Approximate values from a learned model for materials that may not exist.

[ML-r2SCAN] RbCe2Cu7P2Se12 (C2), (100) surface: E_surf = 0.30 J/m^2
[ML-r2SCAN+rVV10] Pd12P2H5 (Pmm2), (010) facet: E_surf = 1.47 J/m^2
[ML-r2SCAN] Ga23Ge2As12Sb11 (P3m1), (01-14) facet: E_surf = 0.63 J/m^2
[ML-r2SCAN] Ta6Sb5 (C2/m), (100) facet: E_surf = 0.89 J/m^2
[ML-r2SCAN] VCoSi (P2_1/m), (201) facet: E_surf = 2.64 J/m^2
[ML-r2SCAN] La3O4 (P-31m), (10-10) surface: E_surf = 0.81 J/m^2
[ML-r2SCAN] RhIr3In3Ga (P4/nmm), (001) facet: E_surf = 1.20 J/m^2
[ML-r2SCAN] Y3Sc7Rh4 (C2/m), (100) facet: E_surf = 1.17 J/m^2
[ML-r2SCAN+rVV10] Ca4Ga2Si2O11 (C2), (100) facet: E_surf = 1.37 J/m^2
[ML-r2SCAN] RhIrZn2 (Cm), (010) facet: E_surf = 1.86 J/m^2
[ML-r2SCAN+rVV10] BaH2 (barium dihydride) (I-42d), (100) facet: E_surf = 0.51 J/m^2
[ML-r2SCAN+rVV10] ordered NaInSb3.5As0.5 (P2_1/m), (10-1) facet: E_surf = 0.45 J/m^2
[ML-r2SCAN] Ca2Au7Al3 (P-6m2), (10-10) facet: E_surf = 0.91 J/m^2
[ML-r2SCAN] Te9Ge2BiAs6 (C2), (51-1) facet: E_surf = 0.19 J/m^2
[ML-r2SCAN] Li3BO (Pm-3m), (110) facet: E_surf = 0.53 J/m^2
[ML-PBEsol] Zr2Te3 (P6_3/mmc), (10-10) facet: E_surf = 0.56 J/m^2